Approximate values: calculated results with some random noise added.

Note that the approximate r2SCAN upper bound on the migration barrier (in all three dimensions) for Pt migration by the interstitial mechanism in HfZrO4 (Pc, ordered ferroelectric, charge +2) is about 3.41 eV.
The predicted binding energy (positive if they attract) (As_Ga(+1) + v_Ga(-2) → As_Ga–v_Ga(-1)) for As on Ga's site next to a vacancy of Ga in zinc-blende GaAs (F-43m) (remark: As_Ga–v_Ga can rearrange into a lower defect; v_Ga can rearrange into a lower defect), using approximate HSE06, is 1.6 eV.
For the vacancy formation energy for Pt-vacancy-assisted migration of Pt-site Sn in fcc platinum (Fm-3m), the approximate r2SCAN value is about 0.81 eV.
At the approximate r2SCAN (VASP, relaxed) level, the segregation energy from the bulk for the Se impurity occupying Si site 1 in layer 2 of an amorphous Ti0.50Si0.50 contact to Si (1 Ti and 4 Si neighbors, wide sample 1) is -1.27 eV.
Approximate r2SCAN (Ansatz, on a learned potential's structure, mesh ang: 24, spin orbit: True) puts the segregation energy per defect for a Σ11(332) grain boundary in Ir with Cl for its roomy atom and Cl for its tight atom at about -2.56 eV.
In this work, the lowest energy found relative to the nearest pair (charge +1, 3.56 Å apart) for a Ca_Al-Va_O pair in sapphire (aluminium oxide) at the approximate r2SCAN level is 1.7 eV.
Approximate HSE06 + SOC puts the electron barrier from the first layer into the second for the GaAs1−xPx (x = 0.9375)/InxAl1−xP (x = 0.25) interface grown on GaP(001) at -0.73 eV.
